1. LuMgPO in R-3m: ML-r²SCAN sub-gap reflectivity R 0.194
2. cesium magnesium chloride CsMgCl3 in Pnma: ML-HSE06 sub-gap reflectivity R 0.0610
3. HfNiGe in F-43m: ML-HSE06 sub-gap reflectivity R 0.370
4. Hg9P4RhSe12Br5 in P4/nmm: ML-r²SCAN and r²SCAN+rVV10 sub-gap reflectivity R 0.220